Machine-learning estimates, not calculations

| crystal | space group | system | functional | remark | result |
|---|---|---|---|---|---|
| alpha-quartz silicon dioxide | - | F–Se complex (F_O–Se_O) | ML-estimated HSE06 | shallow levels aren't counted | transition level ε(−1/+1) measured from the VBM 5.01 eV |
| alpha-Al2O3 | R-3c | Be on Al's site next to Ti on Al's site | estimated HSE06 | - | Eb (Be_Al[+1] + Ti_Al[+1] -> (Be_Al–Ti_Al)[+2], energy released on pairing) -0.06 eV |
| zinc-blende gallium(III) arsenide | - | Li–Co complex (Li_Ga–Coᵢ) | ML-estimated HSE06 | - | Eb (EF at the VBM, energy released on pairing) 0.72 eV |
| InGaZnO4 | P2/m | W on In's site next to interstitial vanadium (V, which isn't a vacancy), an ordered alloy | ML-HSE06 | shallow levels aren't counted | transition level ε(+5/+6) measured from the VBM 1.22 eV |
| beta-silicon nitride | - | Cr–Li complex (Crᵢ–Liᵢ) | estimated HSE06 | - | Eb (EF at the VBM, energy released on pairing) -1.26 eV |
| zinc-blende ZnTe | - | F–Ni complex (F_Te–Niᵢ) | estimated HSE06 | - | Eb (EF at the VBM, energy released on pairing) -0.28 eV |
| beta-silicon carbide | - | Au–Te complex (Au_Si–Te_C) | surrogate HSE06 | shallow levels aren't counted | transition level ε(0/+1) measured from the VBM 0.76 eV |
| cubic boron nitride | - | Be–F complex (Be_B–Fᵢ) | ML-estimated HSE06 | - | Eb (Be_B[−1] + Fᵢ[−1] -> (Be_B–Fᵢ)[−2], energy released on pairing) -0.48 eV |
| cadmium telluride | F-43m | V_Cd-mediated Ta_Cd diffusion, zinc-blende, charge state +1 | ML-estimated HSE06 | - | migration barrier 1.57 eV |
| CuAu-type In₀.₅Ga₀.₅As | - | C–H complex (C_Ga–Hᵢ), ordered arrangement of the alloy atoms | ML-estimated HSE06 | - | Eb (C_Ga[+1] + Hᵢ[+1] -> (C_Ga–Hᵢ)[+2], energy released on pairing) 0.55 eV |
| wurtzite aluminum nitride | P6₃mc | Ta–Co complex (Ta_Al–Coᵢ) | surrogate HSE06 | - | Eb (Ta_Al[0] + Coᵢ[−1] -> (Ta_Al–Coᵢ)[−1], energy released on pairing) 1.56 eV |
| Y2O3 | Ia-3 | Si migration by the interstitial mechanism, bixbyite, charge -2 | ML-estimated r²SCAN | - | migration barrier 1.59 eV |
| fluorite calcium fluoride | - | Ag–N complex (Ag_Ca–N_F) | ML-predicted HSE06 | - | Eb (Ag_Ca[0] + N_F[+3] -> (Ag_Ca–N_F)[+3], energy released on pairing) 1.29 eV |
| aluminum arsenide | F-43m | interstitial Co (Coᵢ) diffusion, zinc-blende, charge state +1 | surrogate r²SCAN | - | migration barrier 0.61 eV |
| 2H-tungsten diselenide | - | Zr–vacancy complex (Zr_W–V_W) | estimated HSE06 | - | Eb (neutral pair from neutral constituents, energy released on pairing) 1.15 eV |
| yttrium oxyfluoride | R-3m | interstitial Pd (Pdᵢ) diffusion, rhombohedral, charge state +1 | estimated r²SCAN | - | migration barrier 1.51 eV |
| cubic boron arsenide | F-43m | F–As complex (F_As–Asᵢ) | estimated HSE06 | - | Eb (EF at the CBM, energy released on pairing) 2.21 eV |
| wurtzite gallium(III) nitride | P6₃mc | complex formed by Y replacing Ga and vanadium at an interstitial site | ML-estimated HSE06 | - | Eb (Y_Ga[0] + vanadiumᵢ[0] -> (Y_Ga–vanadiumᵢ)[0], energy released on pairing) 0.39 eV |
| scandia | Ia-3 | interstitial Lu (Luᵢ) diffusion, bixbyite, charge state +1 | ML-estimated r²SCAN | - | migration barrier 2.01 eV |
| zirconium dioxide | P4₂/nmc | V_Zr-mediated Hf_Zr diffusion, tetragonal, charge state -4 | ML-estimated HSE06 | - | migration barrier 3.3 eV |
| m-hafnia | - | F–La complex (F_O–La_Hf) | ML-estimated HSE06 | shallow levels aren't counted | transition level ε(+1/+2) measured from the VBM 0.2 eV |
| zinc(II) oxide | P6₃mc | interstitial Pd (Pdᵢ) diffusion, wurtzite, charge state +3 | ML-r²SCAN | - | migration barrier 0.96 eV |
| diamond-cubic Ge | Fd-3m | P on Ge's site next to interstitial Li | surrogate HSE06 | - | Eb (neutral pair from neutral constituents, energy released on pairing) 0.02 eV |
| antiferrodistortive STO | - | Ge–Lu complex (Ge_Sr–Lu_Ti) | estimated HSE06 | - | Eb (EF at midgap, energy released on pairing) 0.28 eV |
| diamond cubic silicon | Fd-3m | complex formed by a substitutional Nb atom and vanadium at an interstitial site | ML-estimated HSE06 | - | Eb (neutral pair from neutral constituents, energy released on pairing) 0.93 eV |
| bixbyite indium(III) oxide | - | Be–N complex (Be_In–N_O) | ML-HSE06 | shallow levels aren't counted | transition level ε(+3/+4) measured from the VBM 1.17 eV |
| anatase TiO2 | I41/amd | N on O's site next to Zr on Ti's site | ML-predicted HSE06 | shallow levels aren't counted | transition level ε(−1/+5) measured from the VBM 2.13 eV |
| titanium monocarbide | Fm-3m | V_C-mediated H_C diffusion, rock-salt | surrogate r²SCAN | - | migration barrier 2.45 eV |
| C | Fd-3m | F on C's site next to N on C's site | ML-HSE06 | - | Eb (F_C[+1] + N_C[+1] -> (F_C–N_C)[+2], energy released on pairing) 1.63 eV |
| zinc-blende ZnSe | F-43m | Ta–Na complex (Ta_Zn–Naᵢ) | estimated HSE06 | - | Eb (Ta_Zn[+1] + Naᵢ[+1] -> (Ta_Zn–Naᵢ)[+2], energy released on pairing) -0.25 eV |
| quartz-type germania | - | Li–Ti complex (Li_Ge–Ti_Ge) | surrogate HSE06 | - | Eb (Li_Ge[−1] + Ti_Ge[0] -> (Li_Ge–Ti_Ge)[−1], energy released on pairing) 0.74 eV |
| hafnium orthosilicate | I4₁/amd | interstitial As (Asᵢ) diffusion, zircon-type, charge state +1 | ML-HSE06 | - | migration barrier 0.73 eV |